Estimated by a model fitted to DFT

Compound & Symmetry & System & Theory & Remark & Result \\
\hline
wurtzite BeO & - & Si_Be substitutional defect adjacent to N occupying one O site & ML-HSE06 & - & neutral binding energy 4.9 eV \\
4H-SiC & P63mc & 1NN complex of a single O atom replacing C with Sb at a site normally held by Si & surrogate HSE06 & shallow levels aren't counted & transition level for +2/+1 relative to the VBM 0.92 eV \\
baddeleyite-type HfO2 & - & Si on the Hf site next to a Ni_i interstitial & surrogate HSE06 & - & complex binding energy, Si_Hf(-2) + Ni_i(0) → Si_Hf–Ni_i(-2) 1.42 eV \\
diamond cubic Si & #227 & vanadium interstitial next to a substitutional Pd dopant & ML-predicted HSE06 & shallow levels aren't counted & transition level above valence band (+1/0) 0.64 eV \\
fluorite CaF2 & - & complex of a cobalt interstitial and a lithium interstitial & ML-predicted HSE06 & shallow levels aren't counted & thermodynamic +1/0 level above the valence band 7.61 eV \\
hexagonal GeO2 & - & Zr_Ge-H_i pair & ML-predicted HSE06 & shallow levels aren't counted & thermodynamic charge transition level (+1/-1) from the valence band 4.55 eV \\
alpha-Al2O3 & R-3c & S at a site normally held by O directly beside a single Cd atom replacing Al & surrogate HSE06 & - & binding energy (positive if they attract) (between neutral defects) 1.62 eV \\
hexagonal La2O3 & - & W_La-Mn_i complex & ML-predicted HSE06 & shallow levels aren't counted & energy of the -3/-4 transition above the valence band top 5.07 eV \\
2H-WSe2 & - & Fe_i interstitial beside Lu on the W site & ML-predicted HSE06 & - & association energy for Lu_W(-1) + Fe_i(+1) → Lu_W–Fe_i(0) 1.39 eV \\
zinc-blende ZnSe & F-43m & nearest-neighbor pair of La in place of one Zn atom and a Cl atom occupying a Se site & estimated HSE06 & - & equilibrium binding energy at the conduction band's bottom 0.2 eV \\
beta-Si3N4 & - & nearest-neighbor pair of an O_i interstitial and phosphorus replacing a nitrogen atom & surrogate HSE06 & shallow levels aren't counted & +1/0 level relative to the VBM 1.13 eV \\
anatase TiO2 & I41/amd & In_Ti-Sr_Ti complex & estimated HSE06 & shallow levels aren't counted & location of ε(+1/0) above the valence band edge 0.84 eV \\